Estimated by a model fitted to DFT

Si2N2O in Cmc21, complex of a single Re atom replacing Si and F substituting for N at nearest-neighbour separation
functional: surrogate HSE06
fixed-charge binding energy for F_N(-1) + Re_Si(-1) → F_N–Re_Si(-2): 1.78 eV

LiTaO3, Co(i), q = +1, rhombohedral
functional: ML-estimated r2SCAN
long-range migration barrier: 1.37 eV

rock-salt MgO, complex of C replacing an O atom and Li on the Mg site
functional: ML-HSE06
remark: shallow levels aren't counted
thermodynamic -1/-2 level above the valence band: 4.2 eV

C in Fd-3m, complex of a F interstitial and an extra, interstitial K atom
functional: ML-estimated HSE06
binding energy, neutral complex from neutral partners: 6.9 eV

cubic BN, nearest-neighbor pair of sodium substituting for boron and aluminum on the boron site
functional: ML-estimated HSE06
remark: shallow levels aren't counted
(0/-1) level measured from the valence band maximum: 1.69 eV

bixbyite In2O3, Zn on In's site next to a vacancy of In
functional: ML-estimated HSE06
E_B (neutral): 1.29 eV

wurtzite ZnO, Mn_Zn-Sn_Zn complex
functional: surrogate HSE06
pair binding energy for a Fermi level at the valence band's top: -0.92 eV

zinc-blende GaAs, Ga_As-W_Ga complex
functional: estimated HSE06
binding energy (positive if they attract) (Ga_As(-1) + W_Ga(+2) → Ga_As–W_Ga(+1)): 2.17 eV

zinc-blende ZnTe, Be-on-Zn substitution and La occupying one Zn site side by side
functional: ML-estimated HSE06
binding energy (positive if they attract) (Fermi level at the conduction band's bottom): 0.21 eV

monoclinic ZrO2, complex of Ga in place of one Zr atom and interstitial Cu
functional: ML-predicted HSE06
remark: shallow levels aren't counted
ε(0/-2) above the valence band maximum: 4.76 eV

α-Al2O3, La on Al's site next to Nb on Al's site
functional: ML-estimated HSE06
remark: shallow levels aren't counted
-1/-2 ionization level above the VBM: 7.58 eV

HfZrO4 in Pc, Mn on the Zr sublattice paired with the V_O defect at nearest-neighbour distance, an ordered alloy
functional: ML-estimated HSE06
reaction energy gain for Mn_Zr(0) + v_O(+2) → Mn_Zr–v_O(+2): 0.52 eV